Properties predicted by machine learning for known or invented materials.

Task: estimate the ML-r2SCAN result for monoclinic Rh3O2 (space group C2/c).
Answer: reflectance at 550 nm 55.2 %

Q: What does ML-r2SCAN give for hexagonal SrMg2Pt3 (space group P6/mmm)?
A: The reflectance at 550 nm is 61.5 %.

Task: estimate the ML-r2SCAN result for Sr2PdIrGa4 (space group Amm2).
Answer: reflectance at 550 nm 53.7 %

Task: estimate the ML-r2SCAN result for orthorhombic Cu15Ni3Ru3O (space group Imm2).
Answer: reflectance at 550 nm 63.2 %

Q: What does ML-r2SCAN give for La2Zn4SnGe3 (space group P-4m2)?
A: The reflectance at 550 nm is 59.2 %.

Task: estimate the ML-r2SCAN result for tetragonal Hf2GaAl2 (space group P4/m).
Answer: reflectance at 550 nm 51.6 %

Q: What does ML-r2SCAN give for orthorhombic Ba3Y5 (space group Cmmm)?
A: The reflectance at 550 nm is 53.6 %.

Task: estimate the ML-r2SCAN result for orthorhombic Hf4MnN2 (space group Cmcm).
Answer: reflectance at 550 nm 47.4 %

Q: What does ML-r2SCAN give for cubic MgRhPdZn (space group F-43m)?
A: The reflectance at 550 nm is 56.8 %.

Q: What does ML-r2SCAN give for tetragonal Sr2Mg4Sn3Bi (space group P-4m2)?
A: The reflectance at 550 nm is 50.4 %.

Task: estimate the ML-r2SCAN result for orthorhombic Y4Zn6B3Rh9W (space group Cmmm).
Answer: reflectance at 550 nm 53.5 %

Q: What does ML-r2SCAN give for La2Ni8RhAl (space group Cmmm)?
A: The reflectance at 550 nm is 61.1 %.